# Properties predicted by machine learning for materials that may not exist (not first-principles results)

When amorphous silicon indium aluminum oxide (In/(Si+In+Al) = 0.23, Al/(Si+In+Al) = 0.09) is calculated with ML-DFT-r2SCAN (remark: a learned potential made the glass), the static dielectric constant is 6.2.